| Compound | Symmetry | Method | Result |
|---|---|---|---|
| rhombohedral ScHf4Ti3N2 | R-3m, no. 166 | ML-r2SCAN meta-GGA | negative ratio of transverse to axial strain 0.261 |
| tetragonal TiCoNi2Sb4 | P4/mmm, no. 123 | ML-r2SCAN+rVV10 | interband part of Im ε(ω) at a photon energy of 1 eV 38.1 |
| trigonal AgRuTeO6 | P-31c, no. 163 | ML-r2SCAN meta-GGA | Debye temperature TD 317 K |
| LaLi3O3 | R-3 | ML-r2SCAN shifted to the HSE06 gap | optical anisotropy Δn (589 nm) 0.042 |
| TiSi2(001) (Cmcm)/HfMo2(111) interface | - | ML-r2SCAN+rVV10 | contact potential difference (CPD) -0.07 eV |
| tetragonal Ge2N | P4_2/mnm, no. 136 | ML-r2SCAN meta-GGA | ε′(633 nm) 5.8 |
| orthorhombic Ca6Pt5Au | Cmmm, no. 65 | ML-r2SCAN meta-GGA | minimum reflectance of the dip 53.0 % |
| orthorhombic MgBiOP | I2_12_12_1, no. 24 | ML-r2SCAN meta-GGA | r2SCAN gap without SOC 0.44 eV |